1. Sc2Hf3N6 (C2/m), (001) surface, from the bulk band edges: ML-HSE06 ionization potential 4.3 eV
2. Ga2AlAs3 (gallium aluminum arsenide) (I-4m2), (001)-oriented surface, from the bulk band edges: ML-r2SCAN+rVV10 ionization potential 5.0 eV
3. (001) VP2O6 surface (C2/c), from the bulk band edges: ML-HSE06 ionization potential 5.9 eV
4. (2-31) Mg3Si4B4PdO19 surface (P-1), from the bulk band edges: ML-HSE06 ionization potential 8.7 eV
5. Sn2ZrSiO6 (Cmmm), (151) surface, from the bulk band edges: ML-HSE06 ionization potential 5.6 eV
6. (12-32) Sr6YCo(BSe3)6 surface (R-3), from the bulk band edges: ML-r2SCAN ionization potential 5.6 eV
7. (201) Ga2Ge6Se6S9 surface (Cmm2), from the bulk band edges: ML-HSE06 ionization potential 6.6 eV
8. (01-11) CsK2Sc(PO4)2 surface (P-3m1), from the bulk band edges: ML-r2SCAN ionization potential 5.5 eV
9. (201) InBi6HSeO8F8 surface (P21), from the bulk band edges: ML-HSE06 ionization potential 7.2 eV
10. (011) C16H12SnN2O4 surface (P-1), from the bulk band edges: ML-r2SCAN+rVV10 ionization potential 5.4 eV
11. RbCaTaS4 (rubidium calcium tantalum sulfide) (Pnma), (001)-oriented surface, from the bulk band edges: ML-r2SCAN+rVV10 ionization potential 5.4 eV
12. Tl3HoCl6 (thallium holmium chloride) (P21/c), (10-1)-oriented surface, from the bulk band edges: ML-r2SCAN+rVV10 (remark: 4f levels left out) ionization potential 6.8 eV
13. (601) Na2FeH2F8 surface (C2/m), from the bulk band edges: ML-r2SCAN+U ionization potential 8.9 eV
14. K2SnTe5 (I4/mcm), (101) surface, from the bulk band edges: ML-HSE06 ionization potential 4.6 eV
15. (112) Sr3Cu2O4Cl2 surface (I4/mmm), from the bulk band edges: ML-HSE06 ionization potential 4.8 eV
16. SrMg2S3 (P-3m1), (01-12) surface, from the bulk band edges: ML-HSE06 ionization potential 5.3 eV
17. Fr2AgBiI6 (Fm-3m), (110) surface, from the bulk band edges: ML-HSE06 ionization potential 6.0 eV
18. MgBeSe2 (magnesium beryllium selenide) (I-42d), (110)-oriented surface, from the bulk band edges: ML-HSE06 ionization potential 6.6 eV
19. BaCaSc2S5 (barium calcium scandium sulfide) (I4/mmm), (101)-oriented surface, from the bulk band edges: ML-HSE06 ionization potential 5.6 eV
20. CaAgP (calcium silver phosphide) (P63/mmc), (10-11)-oriented surface, from the bulk band edges: ML-r2SCAN ionization potential 2.4 eV
21. (102) LaBi2O4Br surface (P4/mmm), from the bulk band edges: ML-HSE06 ionization potential 6.2 eV
22. Fr4Cs2Ga3F15 (francium cesium gallium fluoride) (Cm), (010)-oriented surface, from the bulk band edges: ML-r2SCAN ionization potential 7.2 eV
23. Be15MnS16 (beryllium manganese sulfide) (I-43m), (110)-oriented surface, from the bulk band edges: ML-r2SCAN ionization potential 6.3 eV
24. Ir2S3 (iridium sulfide) (C2/m), (131)-oriented surface, from the bulk band edges: ML-r2SCAN ionization potential 5.4 eV
25. (010) CsSmSiS4 surface (P212121), from the bulk band edges: ML-r2SCAN+rVV10 (remark: 4f levels left out) ionization potential 6.1 eV
26. NaCaBr3 (sodium calcium bromide) (Pnma), (010)-oriented surface, from the bulk band edges: ML-HSE06 ionization potential 7.6 eV
27. NH4NaSO4 (Pna21), (110) surface, from the bulk band edges: ML-r2SCAN ionization potential 6.5 eV
28. ZnSc2O4 (zinc scandium oxide) (C2/c), (11-2)-oriented surface, from the bulk band edges: ML-HSE06 ionization potential 7.1 eV
29. (110) Ga2Ge2O7 surface (C2/c), from the bulk band edges: ML-r2SCAN ionization potential 8.3 eV
30. (001) ZnGa2SiO6 surface (Aem2), from the bulk band edges: ML-r2SCAN ionization potential 8.0 eV
31. (101) MgBeSi2As4 surface (I-4), from the bulk band edges: ML-HSE06 ionization potential 5.1 eV
32. (001) Sr4(CN2)N2 surface (Pnma), from the bulk band edges: ML-r2SCAN ionization potential 1.9 eV